Surrogate-model predictions

At the ML-estimated r2SCAN+rVV10 level, Cu2SnTe3(121) (Imm2) grown on Mo2N(001) (I41/amd) shows a work of interfacial separation of 1.96 J/m2.
According to ML-estimated r2SCAN+rVV10, I4/m Nb4N5(100) on Pnma PtSi(100) has a work of interfacial separation of 2.25 J/m2.
At the ML-estimated r2SCAN+rVV10 level, Im-3m W(110) on P-3m1 HfTe2(0001) shows a work of interfacial separation of 1.23 J/m2.
At the ML-estimated r2SCAN+rVV10 level, La10Si8O3(10-10) (P6/mmm) grown on RhF3(01-12) (R-3c) (remark: this method failed a lab check: work of separation) shows a work of interfacial separation of 3.27 J/m2.
At the ML-estimated r2SCAN+rVV10 level, Immm V3B4(001) on P-3m1 BaMg2P2(10-11) (remark: this method failed a lab check: work of separation) shows a work of interfacial separation of 1.55 J/m2.
According to ML-estimated r2SCAN+rVV10, TiSi(110) (Pnma) grown on AlB2(0001) (P6/mmm) has a work of interfacial separation of 2.75 J/m2.
At the ML-estimated r2SCAN+rVV10 level, P6/mmm YSi2(10-10) on I-42d ZnSiAs2(100) (remark: this method failed a lab check: work of separation) shows a work of interfacial separation of 1.52 J/m2.
According to ML-estimated r2SCAN+rVV10, P63/mmc Mg(10-11) on R-3m RbSmS2(10-14) (remark: this method failed a lab check: work of separation) has a work of interfacial separation of 0.75 J/m2.
At the ML-estimated r2SCAN+rVV10 level, YAg(110) (Pm-3m) grown on Pa(110) (I4/mmm) shows a work of interfacial separation of 2.59 J/m2.
At the ML-estimated r2SCAN+rVV10 level, R-3m KLuS2(10-14) on R-3m NaInSe2(10-14) shows a work of interfacial separation of 0.89 J/m2.
According to ML-estimated r2SCAN+rVV10, VP(10-10) (P63/mmc) grown on ZnGa2Te4(100) (I-4) (remark: this method failed a lab check: work of separation) has a work of interfacial separation of 0.73 J/m2.
At the ML-estimated r2SCAN+rVV10 level, the Na(110)/ZnGa2O4(001) interface (remark: this method failed a lab check: a work of adhesion's change between two substrates) shows a work of separation (WoS) of 1.26 J/m2.
According to ML-estimated r2SCAN+rVV10, I4/mcm TiSb2(112) on P63/m Ti3Se4(10-10) has a work of interfacial separation of 1.38 J/m2.
At the ML-estimated r2SCAN+rVV10 level, YGa2(0001) (P6/mmm) grown on Mo2GaC(0001) (P63/mmc) shows a work of interfacial separation of 3.75 J/m2.
At the ML-estimated r2SCAN+rVV10 level, CaIn2P2(0001) (P63/mmc) grown on As2Te3(100) (C2/m) shows a work of interfacial separation of 0.97 J/m2.
According to ML-estimated r2SCAN+rVV10, K(110) on Al-ended LiAlO2(101) (γ-LiAlO2 structure) (remark: this method failed a lab check: a work of adhesion's change between two substrates) has a work of separation (WoS) of 0.9 J/m2.
At the ML-estimated r2SCAN+rVV10 level, ScAl3(111) (Pm-3m) grown on TaN(10-10) (P-62m) shows a work of interfacial separation of 4.01 J/m2.
According to ML-estimated r2SCAN+rVV10, W(111) (Im-3m) grown on AuSn4(001) (Ccce) has a work of interfacial separation of 3.01 J/m2.
According to ML-estimated r2SCAN+rVV10, CdAs2(110) (I4122) grown on La2Pd2O5(110) (P42/m) has a work of interfacial separation of 0.99 J/m2.
At the ML-estimated r2SCAN+rVV10 level, Pm-3n Cr3Si(100) on Pm-3m LaMg(100) shows a work of interfacial separation of 2.88 J/m2.
At the ML-estimated r2SCAN+rVV10 level, ZrSi2(010) (Cmcm) grown on NbGe2(10-11) (P6222) shows a work of interfacial separation of 3.09 J/m2.
According to ML-estimated r2SCAN+rVV10, P63/mmc Ru(0001) on I-42d MgGeP2(100) (remark: this method failed a lab check: work of separation) has a work of interfacial separation of 2.99 J/m2.
According to ML-estimated r2SCAN+rVV10, the Ir(001)/C-terminated WC(0001) interface (remark: this method has passed no lab check, and failed one on pairs that react) has a work of separation (WoS) of 6.07 J/m2.
At the ML-estimated r2SCAN+rVV10 level, VN(100) (Fm-3m) grown on Ba3V2O8(0001) (R-3m) (remark: this method failed a lab check: work of separation) shows a work of interfacial separation of 0.39 J/m2.
According to ML-estimated r2SCAN+rVV10, Pt3Ge(211) (I4/mcm) grown on VIr3(110) (Pm-3m) has a work of interfacial separation of 4.58 J/m2.
At the ML-estimated r2SCAN+rVV10 level, ZrAl3(001) (I4/mmm) grown on Mg2NF(001) (I41/amd) (remark: this method failed a lab check: work of separation) shows a work of interfacial separation of 2.04 J/m2.
At the ML-estimated r2SCAN+rVV10 level, Fd-3m YNi2(100) on P-31c Ti3O(10-11) shows a work of interfacial separation of 3.74 J/m2.
According to ML-estimated r2SCAN+rVV10, TaNi2(110) (I4/mmm) grown on CuS(0001) (P63/mmc) has a work of interfacial separation of 2.81 J/m2.
According to ML-estimated r2SCAN+rVV10, I4/mmm Bi2O2Te(101) on C2/m BiS2(10-1) has a work of interfacial separation of 0.73 J/m2.
At the ML-estimated r2SCAN+rVV10 level, Hf5Ge3(10-10) (P63/mcm) grown on Ti2InN(10-10) (P63/mmc) shows a work of interfacial separation of 1.9 J/m2.
At the ML-estimated r2SCAN+rVV10 level, BaNbO3(100) (Pm-3m) grown on Ba3V2O8(0001) (R-3m) (remark: this method failed a lab check: work of separation) shows a work of interfacial separation of 1 J/m2.
At the ML-estimated r2SCAN+rVV10 level, BaMg2Sb2(0001) (P-3m1) grown on KPrTe2(0001) (R-3m) shows a work of interfacial separation of 0.42 J/m2.